At the ML model of a dielectric-dependent hybrid + SOC level, the interface of Ba0.5Pb0.5Zr0.5Sn0.5O3 with La0.5Bi0.5ScO3 (substrate: BaZrO3(001)) (remark: this method failed a lab check) shows a conduction-band offset (second layer minus the first layer) of -0.37 eV.
According to ML-r2SCAN+rVV10, La12Ga3Co4Cu2P3Se12 in Cmmm, orthorhombic has a plasma frequency ωp of 1.59 eV.
At the ML-r2SCAN+rVV10 level, In9Ag3Sb6Te2Se4 in Cmmm, orthorhombic shows a predicted Eg of 0.00 eV.
According to ML-r²SCAN, As and Ti on each other's sites in Ti4As3 in C2/m (charge: 0) has a formation energy of a close antisite pair of 4.92 eV.